ML estimates (not calculations).

Calculations on Zr$_3$TaMn$_8$ (Cm) with ML-DFT-r2SCAN yield a shear modulus μ of 83 GPa.
Calculations on ScNiGa2 on AlGaAs2(110) with ML-DFT-r2SCAN yield a specific interfacial energy of 0.62 J/m².
Calculations on YZrTi(011) surface (Pmmn) with ML-DFT-r2SCAN yield a hydrogen adsorption energy calculated with the r²SCAN functional of -1.17 eV.
Calculations on a N$_{i}$ center in CaCN$_2$ (calcium cyanamide) (P6$_3$/mmc) with ML-DD-RSH-CAM (remark: further charges may be stable) yield an ε(+/0) − E$_v$ of 2.29 eV.
Calculations on Mg$_9$Zn$_{16}$RhAu$_9$ (R$\bar{3}$m) with ML-DFT-r2SCAN yield a bulk resistivity at room temperature of 16.0 μΩ cm.
Calculations on a-HfSiO$_4$ with an Al$_3$W metal gate with ML-DFT-r2SCAN (remark: a learned potential made the glass; this method failed a lab check) yield an effective work function of the metal on the dielectric of 4.00 eV.
Calculations on Ti$_2$Ir$_3$Pt$_3$ (C2/m) with ML-DFT-r2SCAN yield a shear modulus μ of 150 GPa.
Calculations on Sr$_3$Li$_2$Mg$_3$Pa$_2$N$_8$ (Cc) with ML-DFT-r2SCAN (remark: without LO-TO splitting) yield a highest Γ-point phonon frequency of 690 cm⁻¹.
With ML-DFT-r2SCAN, we obtain for Hf(CN$_2$)$_2$ (hafnium carbodiimide) (Pbcn) a low-frequency dielectric constant of 11.9.
Calculations on a two-layer MoP$_2$S$_7$ slab with ML-r2SCAN+rVV10 (remark: this method failed a lab check) yield a separation work of 0.224 J/m².
Calculations on amorphous Al44Si35Ca21 oxynitride with 31% N with ML-r2SCAN+rVV10 (remark: a learned potential made the glass) yield a Young's modulus of 128 GPa.
With ML-r2SCAN+rVV10, we obtain for a two-layer TaTe$_4$I slab (remark: this method failed a lab check) a separation work of 0.289 J/m².